Surrogate-model predictions

- Ca(110) on a K₂PtCl₆(110) substrate: surrogate r2SCAN+rVV10 (remark: this method failed a lab check: work of separation) work of separation 2.9 J/m2
- P63/mmc Ti(10-11) on C2/m Nb6C5(021): surrogate r2SCAN+rVV10 work of separation 5.3 J/m2
- P21/c MoO2(10-1) on Im-3m Fe(110): surrogate r2SCAN+rVV10 work of separation 2.6 J/m2
- Pnma PbCl2(001) on R-3c Ga2O3(0001): surrogate r2SCAN+rVV10 work of separation 0.7 J/m2
- V(110) on ScPO4(100) (zircon structure): surrogate r2SCAN+rVV10 (remark: this method failed a lab check: a work of adhesion's change between two substrates) work of separation 1.3 J/m2
- Sc₂C(10-10) on an YGa₂(0001) substrate: surrogate r2SCAN+rVV10 work of separation 2.1 J/m2
- ZrS(001) on a HfO₂(001) [Pbca] substrate: surrogate r2SCAN+rVV10 (remark: this method failed a lab check: work of separation) work of separation 1.3 J/m2
- Ta(111) on a CsAu(110) substrate: surrogate r2SCAN+rVV10 (remark: this method failed a lab check: work of separation) work of separation 1.6 J/m2
- P63/mcm Zr5Al3C(0001) on R-3m Sb2Te2Se(0001): surrogate r2SCAN+rVV10 (remark: this method failed a lab check: work of separation) work of separation 2.1 J/m2
- CaUO₄(01-12) on a KF(100) substrate: surrogate r2SCAN+rVV10 work of separation 0.3 J/m2
- WTe₂(001) on a NbBO₄(100) substrate: surrogate r2SCAN+rVV10 (remark: this method failed a lab check: work of separation) work of separation 0.3 J/m2
- Y₃Ge₅(001) on a Cu₃Sn(001) substrate: surrogate r2SCAN+rVV10 work of separation 1.7 J/m2
- PdHg(110) on a BaAl₂O₄(0001) substrate: surrogate r2SCAN+rVV10 (remark: this method failed a lab check: work of separation) work of separation 0.9 J/m2
- P4/nmm ZrSiSe(001) on Pnnm CuSe2(001): surrogate r2SCAN+rVV10 work of separation 0.3 J/m2
- cubic PbTiO₃(100) on a La₃TaO₇(100) substrate: surrogate r2SCAN+rVV10 work of separation 1.8 J/m2
- ZnSiN₂(100) on a MgS(100) substrate: surrogate r2SCAN+rVV10 work of separation 1 J/m2
- Pb(111) on a CaCl₂(010) substrate: surrogate r2SCAN+rVV10 (remark: this method failed a lab check: work of separation) work of separation 0.2 J/m2
- P6/mmm YCu5(10-10) on I4/mmm WSi2(101): surrogate r2SCAN+rVV10 work of separation 2.9 J/m2
- P4/mmm MnPt(001) on F-43m CdSe(100): surrogate r2SCAN+rVV10 (remark: this method failed a lab check: work of separation) work of separation 1.8 J/m2
- TiTe₂(0001) on a Hf₃Ge₂(110) substrate: surrogate r2SCAN+rVV10 work of separation 1.6 J/m2
- P-3m1 Ag2BaS2(0001) on R-3m Bi2Te3(0001): surrogate r2SCAN+rVV10 work of separation 0.5 J/m2
- Cmcm Hf3AlN(010) on P41212 TeO2(101): surrogate r2SCAN+rVV10 (remark: this method failed a lab check: work of separation) work of separation 5.1 J/m2
- P4/mbm Hf3Ge2(100) on Pm-3m TbZn(110): surrogate r2SCAN+rVV10 work of separation 2.8 J/m2
- rock-salt NbN(100) on a Ni₃Ge(100) substrate: surrogate r2SCAN+rVV10 work of separation 3.5 J/m2
- TeO₂(110) on a TlErS₂(0001) substrate: surrogate r2SCAN+rVV10 work of separation 0.4 J/m2
- Ta(110)–Sr-terminated SrZrO₃(010) interface: surrogate r2SCAN+rVV10 (remark: this method failed a lab check: a work of adhesion's change between two substrates) work of separation 1.4 J/m2
- Pm-3m NbIr3(100) on Fm-3m Pd(111): surrogate r2SCAN+rVV10 work of separation 5.3 J/m2
- Rb₂Se(111) on a KMnF₃(111) substrate: surrogate r2SCAN+rVV10 work of separation 0.9 J/m2
- NiSi₂(111) on a SrSn(001) substrate: surrogate r2SCAN+rVV10 work of separation 1.4 J/m2
- PtIn₂(111) on a Ru₇B₃(10-10) substrate: surrogate r2SCAN+rVV10 work of separation 2.9 J/m2
- TmMg(110) on a LaCuO₃(11-20) substrate: surrogate r2SCAN+rVV10 work of separation 7.1 J/m2
- Pm-3n Nb3Sn(111) on Fm-3m Cs2TeCl6(111): surrogate r2SCAN+rVV10 (remark: this method failed a lab check: work of separation) work of separation 1.4 J/m2